compound  theory  remark  ΔEf [eV per atom]
amorphous SiAlON (34.9 at.% Si, 4.3 at.% Al, 29.8 at.% O and 31 at.% N)  ML-r²SCAN+rVV10  a learned potential made the glass  -1.91
amorphous Zn85Sn15 oxide  ML-r²SCAN+rVV10  a learned potential made the glass  -1.59